monoclinic Rb4Nb9O16 [#12], (22-3) slab
functional: ML-RPBE
C adsorption energy (RPBE): 2.68 eV

tetragonal CuCd3O4 [#115]
functional: ML-r2SCAN+U
estimated bandgap energy: 0.13 eV

Si0.34375Ge0.65625/In0.125Al0.875P on Si0.5Ge0.5(001)
functional: ML-HSE06 + SOC
remark: this method failed a lab check
conduction band discontinuity ΔEc (positive if higher in In0.125Al0.875P): -0.28 eV

WS2 monolayer supported on RuAl(110)
functional: ML-r2SCAN+rVV10 with HSE06 band edges
remark: this method failed a lab check
Schottky barrier Φn: 0.84 eV

SnVSbO6 [P-31c]
functional: ML-r2SCAN+U and HSE06
optical permittivity ε_opt: 4.28

monoclinic YMg3Sr2 [#12]
functional: ML-r2SCAN
ωp: 2.68 eV

two-layer TaCoTe3
functional: ML-r2SCAN+rVV10
remark: this method failed a lab check
separation work: 0.339 J/m²

largely disordered TaY deposited on a-ZrO2
functional: ML-r2SCAN
remark: a learned potential made the glass
ideal work of separation with unrelaxed surfaces: 4.81 J/m²

tetragonal Na2UCl6 [#136]
functional: ML-r2SCAN+U+rVV10
electron band mass: 29 m₀

cubic Ta3Cr2Ga [#213], (110) slab
functional: ML-r2SCAN
surface energy: 2.59 J/m²

monoclinic Ba2SrZnCuF11 [#6], (301) slab
functional: ML-r2SCAN
surface energy: 0.50 J/m²

film of AlB2-type YbSi2(10-11) on cubic LaZn(110)
functional: ML-r2SCAN+rVV10
remark: this method failed a lab check
interface separation energy: 2.01 J/m²

Cs2AgIn3Se6 [C2/c], temperature: 300
functional: ML-r2SCAN+rVV10
κL (avg., isotopically pure, 300 K, r2SCAN-BTE): 0.311 W m-1 K-1

monoclinic Ca3Ga3IrC2N9 [#8]
functional: ML-r2SCAN+rVV10
formation energy per atom: -0.66 eV/atom

trigonal AgInP4S6 [#143], phosphorus interstitial migration, ion charge: 2, path: the easiest
functional: ML-r2SCAN on a learned potential's paths
migration barrier Em: 0.65 eV

monoclinic Sr3Nb2Se8 [#15]
functional: ML-r2SCAN, quasi-harmonic to first order
r²SCAN orientation-averaged coefficient of linear thermal expansion at 300 K: 16.6 ppm/K